Learned estimates of DFT results for known or invented materials (not simulated directly):

Nd2TeSe2 (R-3m)
functional: ML-HSE06+D3
formation energy: -1.93 eV/atom

GaVGe$_{22}$O$_{48}$ (C2)
functional: ML-r2SCAN meta-GGA
formation energy: -1.79 eV/atom